Machine-learning estimates for materials that may not exist (not calculations):

[ML-r2SCAN+rVV10] NbAgSiS4 (space group P2/m, no. 10), neutral Ag vacancy (V_Ag), Ag-rich regime: formation energy = 0.2 eV
[ML-DFT (r2SCAN)] V2Ti2C3 (space group C2/m, no. 12), neutral C vacancy (Vac_C), C-rich regime: formation energy = 2.2 eV